# Approximate values from a learned model for real and hypothetical materials (not simulated directly)

| Formula | Symmetry | Functional | m_h [m₀] |
|---|---|---|---|
| O₂SrZn | #19 | ML-r²SCAN | 3.4 |